Estimates, from a fitted model

For each compound: ML-estimated fundamental band gap [eV]; ML-estimated optical dielectric constant; ML-estimated heat of formation [eV/atom]
Y3LuAs2O11 = 5.41, 3.5, -3.11
Ca5(Ge2Te5)2 = 0.95, 10, -0.99
Ba4Gd5InO13 = 4.66, 4.1, -3.33
Tb4HgAs4Se = 0.67, 11, -1.40
RbCdErSe3 = 2.50, 5.3, -1.53
B6MgO8(SO4)2 = 7.88, 2.4, -2.31
KSrP0.5Sb0.5S4 = 2.88, 4.4, -1.27
Rb2Mo3S3O16 = 3.00, 3.5, -1.77